Li2Ta3NbCr2O14 [P-1] / ML-r2SCAN+U shifted to the HSE06 gap / threshold energy for direct absorption of 10 per micrometer 4.77 eV
C16H16MgO10Se [C2] / ML-r2SCAN+rVV10 / incompressibility K 15 GPa
CaGaSnH [P4_12_12, no. 92], Sn monovacancy (V_{Sn}) / ML-DD-RSH-CAM (remark: further charges may be stable) / E_CBM - E(0/+) 0.77 eV
CeTiO4 [I4_1/amd, no. 141], at 300 K / ML-r2SCAN+U / median mean free path of heat-carrying phonons 24.4 nm